Surrogate-model predictions

Crystal & Functional & Remark & Result \\
\hline
cubic SrHg(110) on orthorhombic Ir3Si4(100) & estimated r²SCAN+rVV10 & - & work of separation (WoS) 1.96 J/m² \\
film of Ca(001) on TaN(10−10) (tungsten carbide type) & estimated r²SCAN+rVV10 & this method has passed no lab check, and failed one on pairs that react & interfacial cleavage energy 2.1 J/m² \\
CsCl-type YbPd(110) on cubic GeTe(110) & estimated r²SCAN+rVV10 & this method failed a lab check: work of separation & work of separation (WoS) 1.83 J/m² \\
tetragonal TaP(001) on α2-Ti3Al(20-21) & estimated r²SCAN+rVV10 & - & work of separation (WoS) 4.65 J/m² \\
C40 NbGe2(10-11) on tetragonal Ba2ZnN2(101) & estimated r²SCAN+rVV10 & this method failed a lab check: work of separation & work of separation (WoS) 0.89 J/m² \\
film of V(110) on wolframite-type InTaO4(−111) & estimated r²SCAN+rVV10 & this method failed a lab check: a work of adhesion's change between two substrates & interfacial cleavage energy 3.05 J/m² \\
F-43m BeSe(110) on P63mc CdSe(11-20) & estimated r²SCAN+rVV10 & - & work of separation (WoS) 0.2 J/m² \\
CsCl-type NdZn(100) on rhombohedral Bi2Te2S(0001) & estimated r²SCAN+rVV10 & this method failed a lab check: work of separation & work of separation (WoS) 1.84 J/m² \\
tetragonal ZrO2(100) on antifluorite Mg2Si(110) & estimated r²SCAN+rVV10 & - & work of separation (WoS) 1.6 J/m² \\
antiperovskite Ti3InN(100) on orthorhombic FeSe2(101) & estimated r²SCAN+rVV10 & this method failed a lab check: work of separation & work of separation (WoS) 2.7 J/m² \\
CsCl-type NdHg(100) on tetragonal TiAl(110) & estimated r²SCAN+rVV10 & - & work of separation (WoS) 2.35 J/m² \\
Fm-3m ScSb(100) on P6/mmm NbB2(10-11) & estimated r²SCAN+rVV10 & - & work of separation (WoS) 1.96 J/m² \\
tetragonal Nb5Se4(110) on Pu2C3-type Y2C3(110) & estimated r²SCAN+rVV10 & - & work of separation (WoS) 1.76 J/m² \\
cubic TaN(100) on hexagonal MoC(10-10) & estimated r²SCAN+rVV10 & - & work of separation (WoS) 4.55 J/m² \\
I4/mcm W2B(001) on Fm-3m RbBr(100) & estimated r²SCAN+rVV10 & this method failed a lab check: work of separation & work of separation (WoS) 0.47 J/m² \\
cubic LaPb3(100) on hexagonal Zr3Al3C5(0001) & estimated r²SCAN+rVV10 & - & work of separation (WoS) 1.76 J/m² \\
fcc Ni(111) on orthorhombic Mo2C(010) & estimated r²SCAN+rVV10 & - & work of separation (WoS) 4.39 J/m² \\
orthorhombic Zn2SnO4(001) [spinel (100)] on cubic NbRuSb(100) & estimated r²SCAN+rVV10 & - & work of separation (WoS) 1.89 J/m² \\
tetragonal VNi3(001) on cubic Ca(100) & estimated r²SCAN+rVV10 & - & work of separation (WoS) 2.36 J/m² \\
α-V3S(100) on cubic Ag2O(100) & estimated r²SCAN+rVV10 & this method failed a lab check: work of separation & work of separation (WoS) 4.43 J/m² \\
Fm-3m Ag(111) on Fm-3m VN(100) & estimated r²SCAN+rVV10 & - & work of separation (WoS) 1.3 J/m² \\
P63/mmc MoTe2(0001) on P63mc GaN(0001)A & estimated r²SCAN+rVV10 & - & work of separation (WoS) 0.7 J/m² \\
Im-3m Fe(100) on Cmcm NiB(010) & estimated r²SCAN+rVV10 & - & work of separation (WoS) 4.87 J/m² \\
FeB-type ZrGe(001) on 1T-PtTe2(0001) & estimated r²SCAN+rVV10 & - & work of separation (WoS) 1.29 J/m² \\